These calculated values have been blurred a little, so none is exact.

Approximate DFT-r2SCAN puts the segregation energy at the deepest site for Ba dissolved in Al at 450 K at about -3.3 eV.
The approximate DFT-r2SCAN value of the unrelaxed work of separation for crystalline Hf<sub>3</sub>TiN<sub>4</sub> in contact with amorphous HfO<sub>2</sub> (remark: a learned potential made the glass) is about 1.44 J/m².
Approximate DFT-HSE06 binding energy (positive if they attract) (between neutral defects) for a W dopant on a Mo site adjacent to a F dopant on a S site in 2H-moly disulfide: 0.4 eV.
Approximate r2SCAN (VASP, relaxed) shift of the electron barrier for S for Si in plane 4 (site 8, with 4 Si as neighbours) at a contact of amorphous Ti0.50Si0.50 on Si, wide sample 9: -0.46 eV.
The shift of the electron barrier for the In_Si impurity at film site 10 in wide sample 10 of the Si/a-Ti<sub>0.50</sub>Si<sub>0.50</sub> interface (local coordination 4 Ti + 3 Si), according to approximate r2SCAN (Ansatz, unrelaxed), is about -0.01 eV.
Question: For S in place of Ge or Si at the interface of Ge on Si0.25Ge0.75(001) (1.59×10¹⁴ per cm²) (remark: the alloy is an ordered stand-in), what is the segregation energy (from the interior of Si0.25Ge0.75) in approximate DFT-HSE06? Answer: 0.00 eV.
Approximate DFT-HSE06 puts the binding energy (positive if they attract) (between neutral defects) for Hf on Al's site next to Hf on Al's site in wurtzite AlN (P63mc) at about 1.10 eV.
Evaluating the transition level above valence band (+1/0) for a Cl dopant on a S site in tungstenite (tungsten(IV) sulfide) (P6<sub>3</sub>/mmc, no. 194) with approximate DFT-r2SCAN gives about 0.96 eV.
The entry for an O dopant on a N site adjacent to a C dopant on a N site in cubic boron nitride records the approximate DFT-HSE06 binding energy (positive if they attract) (between neutral defects) as 5.45 eV.
With exchange and correlation described by approximate DFT-HSE06, the binding energy (positive if they attract) (Bi_Si(+1) + Cl_i(+1) → Bi_Si–Cl_i(+2)) for a Cl interstitial adjacent to substitutional Bi in elemental silicon (remark: Bi_Si–Cl_i(+2) is lower with its parts further apart) is -0.1 eV.
[approximate r2SCAN+rVV10 with HSE06 band edges] The valence offset (film less substrate) for the CuCl(110)/Ca<sub>3</sub>SnO(110) heterointerface is -2.16 eV.
Applied to Be replacing Ge or Si at the interface between Si<sub>0.5</sub>Ge<sub>0.5</sub> and the Si(110) substrate (1.19×10¹⁴ per cm²) (remark: the alloy is an ordered stand-in), approximate DFT-r2SCAN gives the energy relative to the main interface site (in place of Si, in the third atomic layer of Si) as 0.52 eV.
When the junction between In<sub>0.9375</sub>Ga<sub>0.0625</sub>P and In<sub>0.5625</sub>Al<sub>0.4375</sub>As<sub>0.9375</sub>P<sub>0.0625</sub>, strained to InP (001) is treated with approximate HSE06 + SOC, the hole barrier from the first layer into the second is about -0.31 eV.
[approximate DFT-HSE06] The transition level below conduction band (0/-1) for a Ga dopant on a Sn site in rutile tin(IV) oxide (P4<sub>2</sub>/mnm, no. 136) is 2.24 eV.
[approximate DFT-HSE06] The binding energy (positive if they attract) (between neutral defects) for a vacant La site adjacent to a Sr dopant on a La site in hexagonal lanthanum sesquioxide (P-3m1, no. 164) (remark: the host may rearrange around Sr_La–v_La(0); the host may rearrange around v_La(0)) is about 1.3 eV.
In approximate DFT-r2SCAN, the binding energy (positive if they attract) (P_N(0) + P_N(0) → P_N–P_N(0)) associated with P on N's site next to P on N's site in wurtzite GaN (P63mc) is about 0.4 eV.
Here the electron barrier for a Be<sub>5</sub>Au contact to AlGaSb<sub>2</sub>(110) (remark: this method failed its lab check) is given by approximate r2SCAN with HSE06 band edges as 0.39 eV.
This section concerns P for Si in plane 5 (site 8, with 4 Si as neighbours) at a contact of amorphous Ti0.50Si0.50 on Si, wide sample 1, whose shift of the electron barrier in approximate HSE06 + SOC (Ansatz) is about -0.3 eV.
